ML-DFT-r2SCAN predicts that rhombohedral Mg₄PtZn₂ [R-3m] has a solar-weighted absorptance of an optically thick sample of 28 %.
ML-DFT-r2SCAN predicts that hexagonal Mn₃Nb₁₂Zn₇IrPt [P6₃/mmc] has a solar-weighted absorptance of an optically thick sample of 37 %.
ML-DFT-r2SCAN gives orthorhombic Rh₇Sb₃Zr₂ [Cmmm] a solar-weighted absorptance of an optically thick sample of 43 %.
ML-r²SCAN+rVV10 gives tetragonal CaSc₆S₈ [P4/nmm] a solar-weighted absorptance of an optically thick sample of 55 %.
ML-DFT-r2SCAN gives orthorhombic Zr₂Cu₃Ge₅ [Ibam] a solar-weighted absorptance of an optically thick sample of 37 %.
ML-DFT-r2SCAN predicts that monoclinic Ca₂IrSi₂ [C2/m] has a solar-weighted absorptance of an optically thick sample of 55 %.
ML-DFT-r2SCAN predicts that orthorhombic MnCuMgGa [Pmmm] has a solar-weighted absorptance of an optically thick sample of 38 %.
ML-DFT-r2SCAN gives orthorhombic Ni₆Zn₅Ge [Cmmm] a solar-weighted absorptance of an optically thick sample of 38 %.